Crystal	Space group	Theory	Result
C$_{4}$H$_{10}$At$_{4}$NbS$_{2}$	P2$_{1}$, monoclinic	ML-r2SCAN+rVV10	hole effective mass along the c axis 3.9 m₀
Cr2SiNi8SnB2	Fmm2	ML-r2SCAN meta-GGA	single-crystal elastic constant C13 142 GPa
F8 Ge2 K1 Sc1	P$\bar{1}$, triclinic	ML-r2SCAN meta-GGA	E(VB) − E(VB−1) 0.521 eV
As1 Au3 Ca2	Fmmm, orthorhombic	ML-r2SCAN meta-GGA	product of resistivity and mean free path 27.3 ×10⁻¹⁶ Ω m²